ML-hybrid DFT (HSE06) gives Li5TiGaPtO8 (P4mm) an estimated band gap of 3.26 eV.
ML-r2SCAN+rVV10 predicts that the (01-12) surface of ScGa3S6 (R3) has a surface energy of 0.49 J/m².
ML-r2SCAN with hybrid band edges gives a Si channel with an a-AlPO4 dielectric (remark: a learned potential made the glass; this method failed a lab check) an electron barrier of 3.04 eV.
ML-DFT (r2SCAN) gives the (001) surface of Ti3N2 (Pnma) an adsorption energy of F by r2SCAN of -3.02 eV.